Surrogate-model predictions for materials that may not exist (not first-principles results).

Task: estimate the ML-r2SCAN meta-GGA result for Mg3Rh4Sn (R-3m).
Answer: plasma energy ħω_p 5.37 eV

Q: What does ML-r2SCAN+U give for SrLa2Mn2Co2O11 (P-1) (remark: without LO-TO splitting)?
A: The top zone-centre optical mode is 669 cm^-1.

Task: estimate the ML-r2SCANh result for Ta7O16(BO3) (Pm).
Answer: heat of formation -3.04 eV/atom

Q: What does ML-r2SCAN and r2SCAN+rVV10 give for Rb2Na2V2Br3O5F (P2_1/c)?
A: The high-frequency dielectric constant ε∞ is 2.75.

Task: estimate the ML-r2SCAN meta-GGA result for Nd2OSF2 (P63/m).
Answer: high-frequency dielectric constant ε∞ 4.26

Q: What does ML-r2SCAN meta-GGA give for the (114) surface of Nd3Ni4Ge4 (Immm)?
A: The E_vac − EF is 3.69 eV.

Q: What does ML-r2SCAN meta-GGA give for ZrNbCN (Pnma)?
A: The heat of formation is -1.25 eV/atom.

Task: estimate the ML-r2SCAN meta-GGA result for Ca2Au5Ge3 (Ibam).
Answer: plasma energy ħω_p 3.56 eV

Task: estimate the ML-r2SCAN meta-GGA result for Nb5Pt (Cmme).
Answer: plasma energy ħω_p 5.04 eV

Task: estimate the ML-r2SCAN+U result for Zn3MgFe2O7 (P4mm).
Answer: predicted E_gap 2.03 eV

Q: What does ML-r2SCAN+rVV10 with HSE06 band edges give for the orthorhombic CaH2(011)/tetragonal SnF4(001) heterointerface?
A: The barrier height for holes going from CaH2 to SnF4 is 4.62 eV.

Task: estimate the ML-r2SCAN meta-GGA result for the tricopper antimonide (100) surface (P2_1/c).
Answer: E_vac − EF 4.54 eV

Q: What does ML-r2SCAN with HSE06's shift give for a-SiZrAlON (26.7 at.% Si, 8.9 at.% Zr, 4.9 at.% Al, 21.4 at.% O and 38.1 at.% N) (remark: a learned potential made the glass; this method failed a lab check)?
A: The predicted band gap energy by the Tauc method is 3.63 eV.

Q: What does ML-r2SCAN meta-GGA give for the FeSi16C15 (010) surface (Cm) (from the bulk band edges)?
A: The IP is 5.29 eV.

Q: What does ML-evGW0 give for Si2BP (I-42d)?
A: The predicted E_gap is 1.10 eV.

Q: What does ML-r2SCAN, from the Fermi surface give for La2In4Ir7 (Cmmm)?
A: The mean plasma frequency is 3.19 eV.

Q: What does ML-r2SCAN+rVV10 give for ordered Mg0.75Cd0.25S (R-3m)?
A: The effective hole mass is 1.05 m_e.

Q: What does ML-r2SCAN meta-GGA give for OsO2 on ZnSe(110)?
A: The interfacial energy σ is -0.22 J/m².

Q: What does ML-RPBE give for the platinum silicide (10-10) surface (P6_3/mmc)?
A: The COOH adsorption energy using the revised PBE functional of Hammer, Hansen and Nørskov is -0.71 eV.

Task: estimate the ML-r2SCAN meta-GGA result for amorphous Al53Se47 oxide (remark: a learned potential made the glass).
Answer: predicted band gap Eg including band-tail states 3.42 eV

Task: estimate the ML-r2SCAN meta-GGA result for Au9Ge (R-3m).
Answer: shear modulus of elasticity 14.1 GPa

Task: estimate the ML-r2SCAN+rVV10 result for LaPr2Sc3O9 (P2_12_12).
Answer: shear modulus of elasticity 82 GPa

Q: What does an ML model of the study of a defect (r2SCAN, against HSE06's band edges) give for a H interstitial in RbNaAgBi (P2_1/m) (remark: further charges may be stable)?
A: The E_form (mid-gap Fermi level, growth conditions favoring the defect) is 1.37 eV.

Task: estimate the ML-HSE06 hybrid DFT result for a Li interstitial in Mg2UO2(PO4)2 (C2/m) (remark: further charges may be stable).
Answer: (1+/0) CTL above the VBM 2.92 eV